Rough figures, taken from calculations and perturbed at random

Formula	Space group	Case	Theory	Remark	E_C − ε(+5/+3) [eV]
monoclinic HfO2	P21/c	nearest-neighbour pair of the S_O substitutional defect and one F atom in an interstitial position	approximate HSE06	S_O–F_i(+5) can rearrange into a lower defect; the host may rearrange around S_O–F_i(+5); S_O–F_i(+5) may not be converged; S_O–F_i(+3) can rearrange into a lower defect; S_O–F_i can rearrange into a lower defect; the host may rearrange around S_O–F_i(+3)	4.01